Calculated results with some random noise added

Q: What does approximate HSE06 give for a nearest-neighbor Al_Si–F_C pair in 4H-silicon carbide (space group P6_3mc, no. 186)?
A: The complex binding energy for Al_Si′ + F_C^{•••} ⇌ (Al_Si–F_C)^{••} (> 0 is attractive) is 2.29 eV.

Q: What does approximate HSE06 give for Ge_i migration in zinc oxide (+2 charge state) (remark: In r2SCAN a form with the displaced host atom further from the guest, or the host further rearranged, lies up to 0.3 eV below the lowest compact form)?
A: The migration energy for two-dimensional diffusion in the (0 0 1) plane is 0.81 eV.